At the ML-r²SCAN+rVV10 with HSE06 band edges level, Al (001)/Y2SiO5 (−111) shows a φ_Bn of 2.2 eV.
At the ML-r²SCAN+rVV10 with HSE06 band edges level, Cu3Au(111) on YVO4(110) (zircon structure) shows a φ_Bn of 0.4 eV.
At the ML-r²SCAN+rVV10 with HSE06 band edges level, Mo (110)/Al2SiO5 (001) shows a φ_Bn of 3.2 eV.
According to ML-r²SCAN+rVV10 with HSE06 band edges, CuPd (110)/LiCl (110) has a φ_Bn of 4.1 eV.
According to ML-r²SCAN+rVV10 with HSE06 band edges, Rh (111)/La-terminated La2SiO5 (010) has a φ_Bn of 2.9 eV.
According to ML-r²SCAN+rVV10 with HSE06 band edges, Pd (111)/rutile-structured TiO2 (100) has a φ_Bn of 0.5 eV.
At the ML-r²SCAN+rVV10 with HSE06 band edges level, TiAl (101)/BaO-terminated BaZrO3 (001) shows a φ_Bn of 0.7 eV.
At the ML-r²SCAN+rVV10 with HSE06 band edges level, CuZn (110)/HfSiO4 (100) shows a φ_Bn of 2.6 eV.